These calculated values have been blurred a little, so none is exact

Formula & Symmetry & Case & Functional & Remark & Result \\
\hline
CuAu-I ordered In$_{0.5}$Ga$_{0.5}$As & P$\bar{4}$m2 & Sn$_\text{In}$–Vac$_\text{As}$ complex, an ordered alloy & approximate HSE06 & - & (2+/0) defect level above the top of the valence band 0.25 eV \\
antiferrodistortive strontium titanium trioxide & - & Fe$_\text{Ti}$–Vac$_\text{O}$ complex & approximate HSE06 & sensitive to the host's soft mode; the perfect host can distort, which the reference lacks & (4+/3+) defect level above the top of the valence band 0.84 eV \\
wurtzite gallium mononitride & - & Cd$_\text{Ga}$–P$_\text{N}$ complex & approximate HSE06 & Cd_Ga–P_N can rearrange into a lower defect & (0/-) defect level below the bottom of the conduction band 1.74 eV \\
beta-gallium sesquioxide & C2/m & Li$_\text{Ga}$–H$_\text{i}$ complex & approximate HSE06 & - & pair binding energy for E$_F$ at midgap (energy released on pairing) 1.64 eV \\
MgO (magnesium monoxide) & Fm$\bar{3}$m & diffusion of the Ni$_\text{Mg}$-Vac$_\text{Mg}$ complex, rock-salt, q = -2, unpaired electrons: 2 & approximate HSE06 & - & migration energy (E$_m$) for three-dimensional transport 1.71 eV \\
rutile tin(IV) oxide & - & Ga$_\text{Sn}$–H$_\text{i}$ complex & approximate HSE06 & - & pair binding energy for E$_F$ at the VBM (energy released on pairing) 0.13 eV \\
diamond cubic elemental silicon & Fd$\bar{3}$m & As$_\text{Si}$–Vac$_\text{Si}$ complex & approximate HSE06 & - & pair binding energy for (As$_\text{Si}$–Vac$_\text{Si}$) (q = +1) from As$_\text{Si}$ (q = +1) + Vac$_\text{Si}$ (q = 0) (energy released on pairing) 0.72 eV \\
monoclinic HfO2 & P21/c & S on O's site next to interstitial F & approximate HSE06 & S_O–F_i(+6) can rearrange into a lower defect; S_O–F_i(+6) may not be converged; S_O–F_i(+5) can rearrange into a lower defect; the host may rearrange around S_O–F_i(+5); S_O–F_i(+5) may not be converged; S_O–F_i can rearrange into a lower defect & (6+/5+) defect level above the top of the valence band 0.61 eV \\